# Machine-learning estimates for possibly hypothetical materials

Crystal; Symmetry; Functional; ΔHf [eV/atom]
LaGa3O3; Pmma; ML-DFT (r2SCAN); -2.00
Mg4TeLa3Sb4; P-43m; ML-r²SCAN+rVV10; -0.99
Sr₂Hg₃Ge₂; I2₁3, #199; ML-DFT (r2SCAN); -0.44
Ca₂P; I4/mmm, #139; ML-r²SCAN+rVV10; -1.07
HfTa₄WAs₆; P3m1, #156; ML-DFT (r2SCAN); -0.55
V₅HfBi₂; P4/mmm, #123; ML-DFT (r2SCAN); 0.01
CsBiSnTe₃; P2₁/m, #11; ML-r²SCAN+rVV10; -0.58
BaCaSi; P4/nmm, #129; ML-DFT (r2SCAN); -0.51
Si₁₅C₁₃S₄; I4̄m2, #119; ML-r²SCAN+rVV10; -0.35
NaF; Fm3̄m, #225; ML-DFT (r2SCAN); -2.95
Ti3Cu6Ni2Pt9O32; C2; ML-DFT (r2SCAN); -1.16
La₈Sb₅As; I4̄, #82; ML-r²SCAN+rVV10; -1.38